Predictions of a model fitted to DFT for materials that may not exist (not first-principles results)

CAu5 (Cmmm, orthorhombic)
functional: ML-r2SCAN
vibrational Helmholtz energy A_vib at 1000 K: -509 meV/atom

Gd4Sn3O12 (P-1)
functional: ML-r2SCAN
vibrational Helmholtz energy A_vib at 1000 K: -239 meV/atom

CuGaSeS (I212121)
functional: ML-r2SCAN+rVV10
vibrational Helmholtz energy A_vib at 1000 K: -380 meV/atom

Al3Sb (P4_12_12, tetragonal)
functional: ML-r2SCAN
vibrational Helmholtz energy A_vib at 1000 K: -362 meV/atom

ScNi3O6 (P4/mmm, tetragonal)
functional: ML-r2SCAN+U
vibrational Helmholtz energy A_vib at 1000 K: -179 meV/atom

Ba2SiS4 (P2_1/m, monoclinic)
functional: ML-r2SCAN+rVV10
vibrational Helmholtz energy A_vib at 1000 K: -375 meV/atom

MnCoTa (P4/nmm, tetragonal)
functional: ML-r2SCAN
vibrational Helmholtz energy A_vib at 1000 K: -351 meV/atom

CaAsP (Pm, monoclinic)
functional: ML-r2SCAN
vibrational Helmholtz energy A_vib at 1000 K: -367 meV/atom

Cs2NaNiBr6 (P-3m1)
functional: ML-r2SCAN+U+rVV10
vibrational Helmholtz energy A_vib at 1000 K: -550 meV/atom

NiFeNb4O12 (Cmmm)
functional: ML-r2SCAN+U
vibrational Helmholtz energy A_vib at 1000 K: -210 meV/atom

Rb3MoO3F3 (R3, rhombohedral)
functional: ML-r2SCAN
vibrational Helmholtz energy A_vib at 1000 K: -359 meV/atom

ordered GaSb0.5As0.5 (P-4m2, tetragonal)
functional: ML-r2SCAN+rVV10
vibrational Helmholtz energy A_vib at 1000 K: -411 meV/atom

MnCo2Ga3 (P4/mmm, tetragonal)
functional: ML-r2SCAN
vibrational Helmholtz energy A_vib at 1000 K: -356 meV/atom

KTl(SH)2 (I4/m)
functional: ML-r2SCAN+rVV10
vibrational Helmholtz energy A_vib at 1000 K: -327 meV/atom

FrMgSb (Pnma, orthorhombic)
functional: ML-r2SCAN
vibrational Helmholtz energy A_vib at 1000 K: -535 meV/atom

La3Fe2O10 (C2/m, monoclinic)
functional: ML-r2SCAN+U
vibrational Helmholtz energy A_vib at 1000 K: -250 meV/atom